Estimates for ideal, clean interfaces

[ML-predicted r²SCAN+rVV10] I4/mmm TiH2(112) on P42/m PdS(100) (remark: this method failed a lab check: work of separation): work of separation = 2.36 J/m^2
[ML-predicted r²SCAN+rVV10] tetragonal MoB (001) on orthorhombic YGe (010): work of separation = 2.94 J/m^2
[ML-predicted r²SCAN+rVV10] hexagonal WSe₂ (0001) on rhombohedral In₆WO₁₂ (0001): work of separation = 0.39 J/m^2
[ML-predicted r²SCAN+rVV10] I41/amd Sn(100) on Pm-3m NbIr3(110): work of separation = 3.62 J/m^2
[ML-predicted r²SCAN+rVV10] Pb (111) in contact with YAlO₃ (001) (remark: this method failed a lab check: a work of adhesion's change between two substrates): work of separation = 0.53 J/m^2
[ML-predicted r²SCAN+rVV10] Co2Si-type Ni₂Ge (100) on α-Ta (110): work of separation = 4.13 J/m^2
[ML-predicted r²SCAN+rVV10] hexagonal MgB₂ (0001) on tetragonal CuAlSe₂ (110) (remark: this method failed a lab check: work of separation): work of separation = 1.39 J/m^2
[ML-predicted r²SCAN+rVV10] pyrite-type PdSb₂ (100) on orthorhombic Nb₂B₃ (010): work of separation = 2.68 J/m^2
[ML-predicted r²SCAN+rVV10] Fm-3m Cu(110) on Cmcm BaPdS2(110) (remark: this method failed a lab check: work of separation): work of separation = 1.18 J/m^2
[ML-predicted r²SCAN+rVV10] orthorhombic IrGe (101) on trigonal MgI₂ (0001) (remark: this method failed a lab check: work of separation): work of separation = 0.32 J/m^2
[ML-predicted r²SCAN+rVV10] face-centered cubic Ag (110) on orthorhombic GdScO₃ (001) (remark: this method failed a lab check: work of separation): work of separation = 1.08 J/m^2
[ML-predicted r²SCAN+rVV10] CsCl-type ErMg (100) on trigonal SrMg₂As₂ (0001) (remark: this method failed a lab check: work of separation): work of separation = 1.52 J/m^2